Estimates, from a fitted model

Columns: ML-estimated lattice constant [Å]; ML-estimated thermal conductivity [W/(m K)]
Zr₀.₅₃Sc₀.₄₇O₁.₉₀₉₁ (space group P4₂/nmc): 6.55, 2.87
Zn₃F₃N (space group Pm-3m): 4.726, 3.35
HgTe₀.₆Se₀.₄ (space group F-43m): 6.269, 0.98
Co₁₂Eu₂P₇ (space group P-6): 9.03, 2.97
Ba₃Bi₂Ge₄O₁₄ (space group P321): 9.86, 1.21
Sr₂Ge₃Ni (space group P6/mmm): 6.46, 11.4
Lu₈CoSi₃ (space group P6₃mc): 9.93, 1.55
La₃Hg₃Bi₄ (space group I-43d): 9.81, 1.91
HfZrNbCrN₄ (space group Fm-3m): 4.022, 9.5
Cs3RbGe3Se8 (space group P4/nbm): 11.40, 0.52
NdGa₃Pb₂O₈ (space group Pn-3m): 9.18, 1.82
SrZrLa₂O₆ (space group R3c): 7.06, 2.28
Pr₃SnN₀.₈₉₁Br₀.₀₀₉O₀.₀₅ (space group Pm-3m): 4.991, 11.8
Ti₀.₆₆Ta₀.₃₃Nb₀.₀₀₀₈V₀.₀₀₉₂C (space group Fm-3m): 4.289, 28.9
Re₃S₇Br₇ (space group P31c): 9.81, 1.97
Sm3As5O12 (space group I-43m): 11.23, 2.37
Cl₄PdRb₂ (space group P4/mmm): 7.12, 1.15
BaBe₂P₂ (space group P-3m1): 3.913, 4.53
SmOMg (space group P-62m): 4.727, 17.2
Ce₂Bi₂S₇ (space group Fd-3m): 8.81, 0.79
La₃Bi₂O₂ (space group I2₁3): 5.745, 2.92
NiAg₁₂P₂C₄N₈O₈ (space group R-3): 9.63, 0.72
MnFe4P2 (space group P42/mnm): 8.00, 5.9
K₀.₄₇Na₁.₅₃MgC₂O₆ (space group R-3m): 5.749, 2.44